amorphous Na0.64Y0.36O0.86 / ML-r2SCAN (remark: a learned potential made the glass) / static relative permittivity 12.2
Ni5Pd3Rh2Ti10 in Pmm2 / ML-PBEsol / G 44.2 GPa
interface of LaInO3 with BaSn0.5Hf0.5O3 on SrTiO3(001) / an ML model of a dielectric-dependent hybrid + spin-orbit coupling (remark: this method failed a lab check) / VBM of LaInO3 relative to BaHf0.5Sn0.5O3 0.82 eV
Cr3In in Pm-3n, Cr vacancy hopping, path: the easiest / ML-r2SCAN on a learned potential's paths / Em 0.90 eV
Cr2Ge3O9 in P63/m / ML-r2SCAN and r2SCAN+rVV10 / static k value 7.1
BaNd2PtO5 in P4/mbm / ML-r2SCAN / hole effective mass 2.56 m_e
amorphous Ge0.32Sb0.68 / ML-r2SCAN+D3 (remark: a learned potential made the glass) / formation energy per atom (ΔEf) 0.01 eV/atom
Ge5Sc3 (110) in Cmcm / ML-BEEF-vdW, on RPBE's structures / adsorption energy ΔE_ads of CO calculated with the BEEF-vdW functional -0.86 eV
amorphous Zr66Nb34 oxide / ML-r2SCAN (remark: a learned potential made the glass) / static relative permittivity 23.9
Ba4BrPS2 in I-42m / ML-HSE06 / estimated bandgap 1.85 eV
Al6Ni2PtRh in P-3 / ML-r2SCAN+rVV10, quasi-harmonic to first order / αV/3 at room temperature (r2SCAN) 9.4 ppm/°C
C12H21CuN2Si in P-1 / ML-HSE06 / estimated bandgap 4.13 eV
orthorhombic Cu2GeTe3 (101)/chalcopyrite CuInTe2 (001) interface, coincidence cell 2 / ML-r2SCAN+rVV10 (remark: this method failed a lab check) / work of separation W_sep 0.89 J m-2
a-HfO2 with a largely disordered Cd3Al overlayer / ML-r2SCAN (remark: a learned potential made the glass; this method failed a lab check) / effective workfunction Φ_eff 3.66 eV
ErPdSi (001) in Cmcm / ML-r2SCAN / work function Φ 3.64 eV
a-ZrO2 with a MgRu overlayer / ML-r2SCAN (remark: a learned potential made the glass; this method failed a lab check) / effective workfunction Φ_eff 3.56 eV
AuGe6Pd2RhY2 in Immm / ML-r2SCAN / plasma energy 3.52 eV
Cl2FMnRb in R-3m / ML-HSE06 / estimated bandgap 5.48 eV
interface of CaZrO3 with BiYO3 on KNbO3(001) / an ML model of a dielectric-dependent hybrid + spin-orbit coupling (remark: this method failed a lab check) / CBM of BiYO3 relative to CaZrO3 -1.03 eV
interface of PbTi0.75Zr0.25O3 with KSb0.5Ta0.5O3 on NdScO3(001) / an ML model of a dielectric-dependent hybrid + spin-orbit coupling (remark: this method failed a lab check) / VBM of PbZr0.25Ti0.75O3 relative to KTa0.5Sb0.5O3 1.33 eV
InGaP2 (001)/HfGe2 interface / ML-r2SCAN / areal energy density of the interface -0.06 J m-2
amorphous La0.65Si0.31Al0.04O1.655 / ML-r2SCAN+rVV10 (remark: a learned potential made the glass) / Young's modulus (Y) 79 GPa
Ca3CuO6S2W in P41212, T/K = 300 / ML-r2SCAN / lattice thermal conductivity κ_pure of isotopically pure material 1.84 W/m-K
O12P4Sn in C2/c, T/K = 300 / ML-r2SCAN+U / lattice thermal conductivity κ_pure of isotopically pure material 2.10 W/m-K
R-3c Ga2O3(10-11) on Fddd Sc2Se3(001) / ML-r2SCAN+rVV10 (remark: this method failed a lab check) / work of separation W_sep 1.25 J m-2
a-SiO2/a-HfO2 (oxide layer: 50% Ho + 50% V) / ML-r2SCAN (remark: a learned potential made the glass; this method failed a lab check; the HfO2 is largely crystalline) / Vth change -0.197 V
AsCaMgPSr in Fm-3m / ML-r2SCAN and r2SCAN+rVV10 / static k value 16.1
Li4Zn in R-3m / ML-r2SCAN / bulk resistivity at room temperature 13.0 micro-ohm cm
Na4NiRhS6 in C2 / ML-r2SCAN+U / hole effective mass 3.5 m_e
LaOPb in P4/nmm, Pb/La site exchange, charge: 0 / ML-r2SCAN / energy cost of swapping two nearby atoms 5.51 eV
Nd2O7Zr2 in C2/m / ML-r2SCAN / G 26.8 GPa
tetragonal KAgO (110) on top of cubic ZnGa2O4 (100) / ML-r2SCAN+rVV10 with HSE06 band edges / VBM of KAgO relative to ZnGa2O4 1.89 eV